{"formula": "amorphous Si67Mg17Y16 oxynitride with 36% N", "xc": "ML-DFT-r2SCAN", "remark": "a learned potential made the glass", "formation energy per atom [eV atom⁻¹]": -2.3}
{"formula": "MgIn2Zr5", "sg": "Immm", "xc": "ML-DFT-r2SCAN", "ωp [eV]": 2.9}
{"formula": "Zr4Pd7Ga6", "sg": "Im-3m", "xc": "ML-DFT-r2SCAN", "compression modulus [GPa]": 152}
{"formula": "SrTi₀.₇₅Hf₀.₂₅O₃/SrTiO₃ interface on a (001) La₀.₅Y₀.₅ScO₃ substrate", "xc": "an ML model of a dielectric-dependent hybrid with spin–orbit coupling", "remark": "this method failed a lab check", "barrier height for holes going from SrHf₀.₂₅Ti₀.₇₅O₃ to SrTiO₃ [eV]": -0.2}
{"formula": "Ta₂B on ZnS(110)", "xc": "ML-r2SCAN with HSE06 band edges", "remark": "this method failed a lab check", "φBn [eV]": 1.1}
{"formula": "YSbAl₂O₆", "sg": "R3", "xc": "ML-DFT-r2SCAN", "compression modulus [GPa]": 161}
{"formula": "TaMoFe₆", "sg": "Pmm2", "xc": "ML-DFT-r2SCAN", "estimated band gap [eV]": 0.0}
{"formula": "Pt₈AuBa₂", "sg": "Cm", "xc": "ML-DFT-r2SCAN", "enthalpy of formation [eV atom⁻¹]": -0.5}
{"formula": "CsRb₂AuPb₂In₂(001)", "sg": "Pmmn", "xc": "ML-r2SCAN+rVV10", "ionization energy [eV]": 2.0}
{"formula": "Mg₂TiO₄", "sg": "Fd-3m", "case": "titanium-on-magnesium antisite defect (TiMg)", "xc": "ML-DD-RSH-CAM", "remark": "further charges may be stable", "ε(0/−) − Ev [eV]": 6.7}
{"formula": "Pm-3m TbHg(100) on Pnma GeS(100)", "xc": "ML-r2SCAN+rVV10 with HSE06 band edges", "remark": "this method failed a lab check; 4f levels left out", "φBn [eV]": 0.5}
{"formula": "MgTe/In0.4375Al0.5625As0.125Sb0.875 on ZnTe(110)", "xc": "ML-HSE06 with spin–orbit coupling", "remark": "this method failed a lab check", "barrier height for electrons going from MgTe to In₀.₄₃₇₅Al₀.₅₆₂₅As₀.₁₂₅Sb₀.₈₇₅ [eV]": -0.5}
{"formula": "amorphous Ta82Bi18 oxide", "xc": "ML-r2SCAN+rVV10", "remark": "a learned potential made the glass", "mass density (ρ) [g cm⁻³]": 7.8}
{"formula": "amorphous Sn71Ge13Zn11Al5 oxide", "xc": "ML-r2SCAN+rVV10", "remark": "a learned potential made the glass", "Young's modulus [GPa]": 120}
{"formula": "Ca₃SiO₅", "sg": "P4/ncc", "case": "neutral silicon vacancy (VSi), silicon-rich environment", "xc": "ML-DFT-r2SCAN", "formation energy E_f [eV]": 13.4}
{"formula": "BaAcF5", "sg": "P4/mmm", "xc": "ML-DFT-r2SCAN", "enthalpy of formation [eV atom⁻¹]": -3.9}